Output of a DFT surrogate (not calculations)

Formula & Space group & Functional & Interband imaginary permittivity ε″ at 3 eV \\
\hline
In1 La2 Mg1 Ni3 Sr1 & R3m & ML-r2SCAN & 9.6 \\